Machine-learning estimates, not calculations

Crystal, Symmetry, System, Theory, Remark, Result
polar orthorhombic HfO2, -, first-neighbour pair formed by the N interstitial and the Hf monovacancy, surrogate HSE06, shallow levels aren't counted, "-3/-5 level, VBM-referenced 3.94 eV"
wurtzite ZnO, P63mc, "Mg on Zn's site next to interstitial vanadium (V, which isn't a vacancy)", estimated HSE06, shallow levels aren't counted, (2+/+) level relative to the valence band maximum 1.93 eV
monoclinic ZrO2, -, Cu_i interstitial beside nitrogen substituting for oxygen, surrogate HSE06, shallow levels aren't counted, thermodynamic charge transition level (0/-2) from the valence band 4.9 eV
4H-SiC, -, defect pair of substitutional As on the Si site and interstitial vanadium, surrogate HSE06 hybrid DFT, shallow levels aren't counted, (2+/+) charge transition level above the VBM 1.73 eV